Estimated by a model fitted to DFT

| compound | method | remark | work of separation [J/m²] |
|---|---|---|---|
| La₂O₂Se (0001) (P-3m1) on C (110) (Fd-3m) | ML-estimated r²SCAN+rVV10 | - | 1.61 |
| Hf₅Ge₃ (10-10) (P6₃/mcm) on YScO₃ (001) (Pnma) | ML-estimated r²SCAN+rVV10 | this method failed a lab check: work of separation | 2.79 |
| MoO₂ (001) (P4₂/mnm) on Zr₂Si (001) (I4/mcm) | ML-estimated r²SCAN+rVV10 | - | 4.46 |
| CaIn₂P₂ (0001) (P6₃/mmc) on Ba₂ZnN₂ (101) (I4/mmm) | ML-estimated r²SCAN+rVV10 | - | 1.02 |